| formula | method | remark | formation energy per atom [eV per atom] |
|---|---|---|---|
| amorphous Ga7Ge9Sb3Te81 | ML-r2SCAN+D3 | a learned potential made the glass | 0.0 |
| amorphous S85Sc15 oxide | ML-r2SCAN | a learned potential made the glass | -2.3 |
| a-Te38Sb8Se54 | ML-r2SCAN+D3 | a learned potential made the glass | 0.0 |
| amorphous Sb67Y33 oxynitride with 17% N | ML-r2SCAN | a learned potential made the glass | -2.0 |